Approximate values from a learned model for possibly hypothetical materials.

ML-DFT (r2SCAN) run on orthorhombic Sr5Mg3P12Se4 [Cmce] finished: single-crystal elastic constant C13 = 27 GPa
ML-DFT (r2SCAN) run on orthorhombic Li3MgZrO3F3 [Pmmm] finished: net magnetization = 0.000 μB/atom